Estimated by a model fitted to DFT

Crystal	Theory	Remark	Ideal work of separation [J/m2]
tetragonal SrGa<sub>4</sub>(103) on cubic silver chloride (100)	ML-predicted r2SCAN+rVV10	this method failed a lab check: work of separation	1.03